Predictions of a model fitted to DFT for possibly hypothetical materials

Crystal; Symmetry; Functional; Mean electron effective mass [m_e]
Cs2Na2PuPbF12; P-31c; ML-r2SCAN+U; 43
Tl6H7Cl13; P-1; ML-r2SCAN meta-GGA; 1.08